# Neural-network predictions for real and hypothetical materials (not first-principles results)

ML-HSE06 with spin-orbit coupling where it matters, averaged at 300 K, over all directions predicts that Cu<sub>2</sub>MgSnTe<sub>4</sub> in I-42m, tetragonal has a mean hole mass in HSE06 of 0.5 mₑ.

ML-r2SCAN+U+rVV10 predicts that Ca<sub>2</sub>Cl<sub>12</sub>CrCsKSb in P3m1, trigonal has a hole mass of 8 m_e.

ML-DFT (r2SCAN) predicts that Al<sub>2</sub>Ba<sub>2</sub>MgO<sub>12</sub>Si<sub>3</sub> in P1, triclinic has a hole mass of 8 m_e.

ML-r2SCAN, without spin-orbit coupling, averaged at 300 K, over all directions gives Mg<sub>27</sub>SnTe<sub>36</sub>Zn<sub>8</sub> in P-4m2, tetragonal a mean hole mass of 1.3 mₑ.